ML estimates for materials that may not exist (not calculations)

Task: estimate the ML-DFT (r2SCAN) result for tau-Zr2Ni21B6.
Answer: resistivity at 300 K 26 μΩ cm

Q: What does ML-DFT (r2SCAN) give for hexagonal Ir3Sn2Bi (P-62m, #189)?
A: The resistivity at 300 K is 13 μΩ cm.

Q: What does ML-DFT (r2SCAN) give for orthorhombic TaTe3 (Cmcm, #63)?
A: The resistivity at 300 K is 61 μΩ cm.

Task: estimate the ML-PBEsol+SOC result for tetragonal YCu2Ge2 (I4/mmm, #139).
Answer: resistivity at 300 K 13 μΩ cm

Task: estimate the ML-DFT (r2SCAN) result for orthorhombic Y3Bi2Se (Immm, #71).
Answer: resistivity at 300 K 29 μΩ cm

Task: estimate the ML-DFT (r2SCAN) result for HoScSiOs2Ru4 (P3m1).
Answer: resistivity at 300 K 71 μΩ cm

Q: What does ML-DFT (r2SCAN) give for Zr3Cr2Mn7 (P4122)?
A: The resistivity at 300 K is 102 μΩ cm.

Task: estimate the ML-DFT (r2SCAN) result for MgIn4Ga (C2/m).
Answer: resistivity at 300 K 16 μΩ cm

Q: What does ML-DFT (r2SCAN) give for Pd2Cu2Au (C2/m)?
A: The resistivity at 300 K is 3.4 μΩ cm.

Q: What does ML-DFT (r2SCAN) give for LiMg14BPd6 (I4/mmm)?
A: The resistivity at 300 K is 13 μΩ cm.

Q: What does ML-DFT (r2SCAN) give for trigonal Nb2B (P-3m1, #164)?
A: The resistivity at 300 K is 19 μΩ cm.

Q: What does ML-DFT (r2SCAN) give for PdZn (Pm-3m)?
A: The resistivity at 300 K is 4.4 μΩ cm.

Task: estimate the ML-DFT (r2SCAN) result for cubic LiRh2Sb (Fm-3m, #225).
Answer: resistivity at 300 K 12 μΩ cm

Q: What does ML-DFT (r2SCAN) give for orthorhombic Zr2Al (Pma2, #28)?
A: The resistivity at 300 K is 75 μΩ cm.

Q: What does ML-DFT-PBEsol give for hexagonal Ba3NiN3 (P6_3/m, #176)?
A: The resistivity at 300 K is 160 μΩ cm.

Q: What does ML-DFT-PBEsol give for Co2CrIn Heusler alloy?
A: The resistivity at 300 K is 71 μΩ cm.

Q: What does ML-DFT (r2SCAN) give for trigonal NiRh2Sb3 (P3m1, #156)?
A: The resistivity at 300 K is 22 μΩ cm.

Task: estimate the ML-DFT (r2SCAN) result for Zr2V3Ni (P63/mmc).
Answer: resistivity at 300 K 83 μΩ cm

Task: estimate the ML-PBEsol+SOC result for tetragonal WRe2N3 (P4/mmm, #123).
Answer: resistivity at 300 K 14 μΩ cm

Q: What does ML-DFT (r2SCAN) give for trigonal La6Al10Ga5Ir9 (P-3m1, #164)?
A: The resistivity at 300 K is 76 μΩ cm.

Task: estimate the ML-DFT (r2SCAN) result for tetragonal V4Co10SiGe2C4 (I4/mmm, #139).
Answer: resistivity at 300 K 58 μΩ cm

Task: estimate the ML-DFT (r2SCAN) result for orthorhombic BaZn2 (Imma, #74).
Answer: resistivity at 300 K 86 μΩ cm

Task: estimate the ML-DFT (r2SCAN) result for Zn12Co2Ni9Sn3 (R-3m).
Answer: resistivity at 300 K 18 μΩ cm

Q: What does ML-DFT (r2SCAN) give for monoclinic Ta7Ga4CuW7 (Pm, #6)?
A: The resistivity at 300 K is 44 μΩ cm.

Task: estimate the ML-DFT (r2SCAN) result for hexagonal Al2GaC (P6_3/mmc, #194).
Answer: resistivity at 300 K 17 μΩ cm

Q: What does ML-DFT-PBEsol give for orthorhombic NbCuZnAl (Pmmm, #47)?
A: The resistivity at 300 K is 10 μΩ cm.

Task: estimate the ML-DFT (r2SCAN) result for hexagonal Y3Lu2BiO6 (P-62m, #189).
Answer: resistivity at 300 K 39 μΩ cm

Q: What does ML-DFT (r2SCAN) give for hexagonal OPtIn (P-62m, #189)?
A: The resistivity at 300 K is 23 μΩ cm.

Task: estimate the ML-DFT (r2SCAN) result for tetragonal Pr6Mg5Ga2Cu3Ni6 (I4/m, #87).
Answer: resistivity at 300 K 78 μΩ cm

Q: What does ML-DFT (r2SCAN) give for hexagonal Sm2Cr5Ga3Tc8Ni10 (P-6m2, #187)?
A: The resistivity at 300 K is 121 μΩ cm.

Q: What does ML-DFT-PBEsol give for Ta3Nb3Ni2Ir7 (R-3)?
A: The resistivity at 300 K is 78 μΩ cm.

Task: estimate the ML-DFT-PBEsol result for orthorhombic YNi2Al3 (Cmcm, #63).
Answer: resistivity at 300 K 19 μΩ cm